| Compound | Symmetry | System | Theory | Remark | Result |
|---|---|---|---|---|---|
| antiperovskite InY3C | - | (310) slab | ML-r²SCAN | - | WF 2.9 eV |
| Ag2BaGeS4 (100)/K2Se (111) stack | - | - | ML-r2SCAN+rVV10 | this method failed a lab check | separation work 0.2 J/m² |
| CaTiO3/K0.5Ag0.5Nb0.5Sb0.5O3 on CaTiO3(001) | - | - | an ML model of a dielectric-dependent hybrid + spin-orbit coupling | this method failed a lab check | valence band offset ΔE_v (positive if lower in K0.5Ag0.5Nb0.5Sb0.5O3) -0.2 eV |
| BePtV | No. 62 | point defect Va_Pt[0], Pt-rich | ML-r²SCAN | - | formation energy E_f 3.6 eV |
| Li3TaGeBi6Se14 | No. 18 | - | ML-HSE | - | estimated band gap E_g 1.1 eV |
| Ce2SiO5 | No. 11 | - | ML-r²SCAN | - | formation energy from the elements -3.6 eV/atom |
| Ti3Ge2Te2 | R-3m | (0001) surface | ML-r2SCAN+D4 | - | WF 5.0 eV |
| crystalline W3Pt on amorphous HfSiO4 with 4.5 O/nm² between them | - | - | ML-r²SCAN | a learned potential made the glass; this method failed a lab check | WF_eff 4.9 eV |
| MnPd3Hf2 | Pmc21 | - | ML-r²SCAN | - | shear modulus of elasticity 45 GPa |
| Y5Sc3S8 | R-3m | - | ML-r²SCAN | without LO-TO splitting | top zone-centre optical mode 336 cm^-1 |
| amorphous HfO2 with a crystalline Ag3MoC4 overlayer | - | - | ML-r²SCAN | a learned potential made the glass; this method failed a lab check | WF_eff 4.1 eV |
| HfMo2 (100)/SiGe (110) stack | - | - | ML-r2SCAN+rVV10 | this method failed a lab check | separation work 4.0 J/m² |
| Ni6Ge2P | P21/c | (010) surface | ML-r²SCAN | - | surface energy per unit area 1.6 J/m² |
| CuZn/N-terminated diamond (001) interface | - | - | ML-r²SCAN | - | interface energy 3.4 J/m² |
| Au (111)/LaOBr (001) | - | - | ML-r2SCAN+rVV10 | this method failed a lab check | ideal work of separation (W_sep) 0.4 J/m² |
| amorphous Si60W40 oxynitride with 19% N | - | - | ML-r2SCAN with HSE06's shift | a learned potential made the glass; this method failed a lab check | estimated optical band gap (Tauc) 3.8 eV |
| SiO2-Al2O3-Nb2O5 glass (20.4 mol% Al2O3 and 11.2 mol% Nb2O5, balance SiO2) | - | - | ML-r2SCAN with HSE06's shift | a learned potential made the glass; this method failed a lab check | estimated optical band gap (Tauc) 4.7 eV |
| WIr3/O-terminated diamond (001) interface | - | - | ML-r2SCAN with HSE06 band edges | this method failed a lab check | electron Schottky barrier 3.3 eV |
| Y2O3/Ta2O5-doped SiO2 glass (8.1 mol% Y2O3 and 7.5 mol% Ta2O5) | - | - | ML-r²SCAN | a learned potential made the glass | energy of formation per atom -3.0 eV/atom |
| ZnCu2SiTe4 | No. 121 | point defect Cu_Zn | ML-HSE | further charges may be stable | transition level ε(0/-1) measured from the VBM 0.0 eV |
| Tc2ScPa | No. 225 | (111) slab | ML-r2SCAN+rVV10 | - | WF 3.4 eV |
| HfN3 | No. 59 | (001) slab | ML-r²SCAN | - | WF 5.1 eV |
| MoCuO3F2 | No. 11 | at 300 K | ML-r²SCAN | - | lattice thermal conductivity κ_l in the absence of isotopic disorder 3.0 W m-1 K-1 |
| Mn2AlGe2 | Cmce | - | ML-r²SCAN | without LO-TO splitting | top zone-centre optical mode 356 cm^-1 |
| amorphous SiZrO4 on monolayer MoTe2 | - | - | ML-r2SCAN with hybrid band edges | a learned potential made the glass; this method failed a lab check | ΔE_c (SiZrO4 relative to MoTe2) 1.6 eV |
| NiRh3Y2P4 | No. 115 | - | ML-r²SCAN | - | estimated band gap E_g 0.0 eV |
| GaNaGeSbP2 | No. 2 | (010) slab | ML-r²SCAN | - | VBM depth below vacuum 3.9 eV |
| ZnBiAgF6 | No. 163 | - | ML-r²SCAN | - | estimated band gap E_g 3.3 eV |
| Ga38B35N27 glass (2.751 g/cm3) | - | - | ML-r2SCAN+rVV10 | a learned potential made the glass | ΔE_form -0.3 eV/atom |
| Sb2Se3 (100) covered by Mo5Si3 (110) | - | - | ML-r2SCAN+rVV10 with HSE06 band edges | this method failed a lab check | electron Schottky barrier 0.6 eV |
| Cu2O4Se | No. 12 | - | ML-r²SCAN | - | bulk modulus 50 GPa |
| Co4YB | No. 191 | (30-31) slab | ML-r²SCAN | - | WF 3.9 eV |